# Learned estimates of DFT results for known or invented materials (not simulated directly)

Crystal	Space group	Method	Interband contribution to ε_2 at 0.5 eV
rhombohedral Rh4MnP3	R-3m, #166	ML-DFT (r2SCAN)	34.0
cubic InAu5Sr	F-43m, #216	ML-DFT (r2SCAN)	72
tetragonal AuRhNiAl	P422, #89	ML-DFT (r2SCAN)	47
tetragonal Ir6BaSiP3	I-4m2, #119	ML-DFT (r2SCAN)	27.7
monoclinic Cu3Zr3La2SbN6	Pm, #6	ML-DFT (r2SCAN)	11.2
monoclinic AuAs2Te	P2/m, #10	ML-DFT (r2SCAN)	88
tetragonal Ga4Pt3Ca2Ge	P-4m2, #115	ML-DFT (r2SCAN)	79
tetragonal InMnAg2Se4	I-4, #82	ML-r2SCAN+rVV10	17.1
Fe6Ge2Nb	P4/mmm	ML-DFT (r2SCAN)	68
Ag6Au5Si	Immm	ML-DFT (r2SCAN)	114
rhombohedral Sn3In3Mg	R-3, #148	ML-DFT (r2SCAN)	232
orthorhombic Ag7O11Al	Fmm2, #42	ML-DFT (r2SCAN)	14.1
cubic AgZn68Ba7	Ia-3d, #230	ML-DFT (r2SCAN)	89
rhombohedral InNi3Cu2	R-3m, #166	ML-DFT (r2SCAN)	69
orthorhombic Ga3W2Eu	Cmcm, #63	ML-DFT (r2SCAN)	55
tetragonal Pd2BaSb3	I4/mmm, #139	ML-r2SCAN+rVV10	57
Pd5Ni2Ge5	C2/m	ML-DFT (r2SCAN)	75
tetragonal Zr2Fe6C	P4/mmm, #123	ML-DFT (r2SCAN)	53
BaCaMg	P4/nmm	ML-DFT (r2SCAN)	62
orthorhombic Ni5InCaSr2P3	Pmm2, #25	ML-DFT (r2SCAN)	48
monoclinic Ni3KS8	C2/m, #12	ML-DFT (r2SCAN)	12.6
HoN4La4	I4/mmm	ML-DFT (r2SCAN)	19.5
tetragonal La5GeTe4	I4/m, #87	ML-r2SCAN+rVV10	7.4
PdAu2In2	Cmc21	ML-DFT (r2SCAN)	97